# Approximate values from a learned model

ML-DFT (r2SCAN) gives Mg5Pd2Ir [Pbam] a predicted bandgap energy of 0.00 eV. ML-DFT (r2SCAN) predicts that La2RuRh3 [P63/mmc] has a modulus of rigidity of 37.8 GPa. ML-r2SCAN+rVV10 predicts that In2BiS [I41/amd] has a B$_0$ of 56 GPa. ML-DFT (r2SCAN) gives Mg3Co2Ga7 [Fdd2] a modulus of rigidity of 42.1 GPa. ML-DFT (r2SCAN) predicts that Al$_5$Zn [P$\bar{6}$2m, #189] has a modulus of rigidity of 32.2 GPa. ML-DFT (r2SCAN) predicts that a neutral $\mathrm{V_{O}}$ center in SiAsO$_4$ [P$\bar{1}$, #2] (O-rich conditions) has a formation enthalpy of 2.54 eV. ML-r2SCAN+rVV10 predicts that MgMn$_4$Te$_5$ [P321, #150] has an average LTC at 300 K excluding isotope scattering, from r2SCAN Boltzmann transport calculations of 1.79 W m⁻¹ K⁻¹. ML-DFT (r2SCAN) predicts that CrAg$_2$Sn$_2$Au$_8$ [Pm, #6] (remark: without LO-TO splitting) has an ω$_{max}$(Γ) of 182 1/cm. ML-r2SCAN+rVV10 gives Ca4Sb2S [I4/mmm] a modulus of rigidity of 28.7 GPa. ML-hybrid DFT (HSE06) predicts that Rb$_5$V$_2$CrAt$_4$Cl$_{11}$ [P$\bar{1}$, #2] has a predicted bandgap energy of 1.54 eV. ML-r2SCAN+rVV10 with HSE06 band edges predicts that Ta$_2$GaC(0001) (P6$_3$/mmc) deposited on InGaN$_2$(110) (Pmc2$_1$) [wurtzite (10-10)] (remark: this method failed a lab check) has an electron injection barrier of -0.30 eV. ML-r2SCAN+rVV10 with HSE06 band edges gives the PdBi$_2$/1L antimony telluride contact (remark: this method failed a lab check) an electron injection barrier of -0.26 eV. ML-r2SCAN with HSE06 band edges gives a $\mathrm{C_{P}}$ center in NaP [P2$_1$2$_1$2$_1$, #19] (remark: further charges may be stable) an acceptor ionization energy (−1/0) of 0.85 eV. ML-r2SCAN+rVV10 with HSE06 band edges gives the zirconia(001) (P4$_2$/nmc)/iron diselenide (010) (Pnnm) interface a hole barrier from ZrO$_2$ into FeSe$_2$ of -3.32 eV. ML-HSE06 on a learned potential's paths predicts that S migration by the interstitial mechanism in ZnS [P63mc] (path: the easiest) has a migration barrier E$_m$ of 0.51 eV. ML-hybrid DFT (HSE06) predicts that Dy$_2$PdGeO$_6$ [P$\bar{1}$, #2] has an electronic dielectric constant of 4.39. ML-DFT (r2SCAN) gives amorphous Fe43Co39P14Al4 (remark: a learned potential made the glass; the modulus is about 15% above a fully relaxed glass's) an elastic modulus of 155 GPa. ML-r2SCAN with HSE06 band edges predicts that gadolinium monosilicide/H-terminated diamond(111) (remark: this method failed a lab check; 4f levels left out) has an electron injection barrier of 3.62 eV. ML-r2SCAN+U gives Ba$_3$SrMgCr$_2$F$_{15}$ [Pmmm, #47] a predicted bandgap energy of 2.80 eV. ML-DFT (r2SCAN) predicts that the (Fe_Sn + Sn_Fe) defect complex in FeCu$_4$Sn [F$\bar{4}$3m, #216] (charge: 0) has a total energy change on exchanging the positions of two nearby atoms of 0.72 eV. ML-DFT (r2SCAN) gives a Sr$_3$Ru$_2$B$_6$O$_{16}$(110) slab [P$\bar{1}$, #2] an E$_{surf}$ of 0.82 J/m². an ML model of a dielectric-dependent hybrid + spin-orbit coupling predicts that PbHf0.25Ti0.75O3/Ba0.5Pb0.5Hf0.5Ti0.5O3 on KTaO3(001) (remark: this method failed a lab check) has an electron barrier from PbHf$_{0.25}$Ti$_{0.75}$O$_3$ into Ba$_{0.5}$Pb$_{0.5}$Hf$_{0.5}$Ti$_{0.5}$O$_3$ of 0.81 eV. ML-r2SCAN+rVV10 with HSE06 band edges predicts that Au(111) on BaF2(111) (fluorite structure) has an electron injection barrier of 4.52 eV. ML-DFT (r2SCAN) gives non-crystalline Y-Si-La-O-N (cation ratio Y:Si:La = 41:40:19, N/(N+O) = 0.17) (remark: a learned potential made the glass) a predicted band gap including tail states of 3.55 eV. ML-HSEsol predicts that KSnSb [P6$_3$mc, #186] has a low-frequency dielectric constant of 11.5. ML-r2SCAN+rVV10 with HSE06 band edges gives P21/c La2SiO5(100) on Fddd InOF(011) a hole barrier from La$_2$SiO$_5$ into InOF of 0.69 eV. ML-r2SCAN and HSE06 predicts that In$_4$CoPb$_3$F$_{16}$ [Pmc2$_1$, #26] has an electronic dielectric constant of 3.07. ML-r2SCAN+rVV10 predicts that a CdBaTe$_2$(110) slab [I$\bar{4}$2d, #122] (from the bulk band edges) has an IP of 4.76 eV. ML-r2SCAN+rVV10 gives non-crystalline Zr-La-O-N (cation ratio Zr:La = 90:10, N/(N+O) = 0.32) (remark: a learned potential made the glass) a density of 5.64 g/cm^3. ML-DFT (r2SCAN) predicts that the (010) surface of Nd2SiRuO6 [P21/c] has an E$_{surf}$ of 1.46 J/m². an ML model of the study of adsorption in HSE06+D4 (starting from r2SCAN+rVV10's structures) predicts that a ZnSnAs$_2$(116) slab [I$\bar{4}$2d, #122] has an E$_{ads}$ of NH$_3$ (HSE06+D4) of -1.08 eV. ML-r2SCAN+rVV10 predicts that the interface between zinc(0001) and molybdenum mononitride (0001) (remark: this method failed a lab check) has a work of separation of 1.66 J/m².